1. Na2TbNdO4 [R-3m]: ML-r2SCAN+U and PBEsol+U total (electronic + ionic) dielectric constant 16.7
2. CaY2HfSe6 [C2]: ML-r2SCAN and PBEsol+U total (electronic + ionic) dielectric constant 16.7
3. PON [P21/c]: ML-r2SCANh total (electronic + ionic) dielectric constant 5.17
4. CaAl2S4 [Fddd]: ML-r2SCAN total (electronic + ionic) dielectric constant 9.4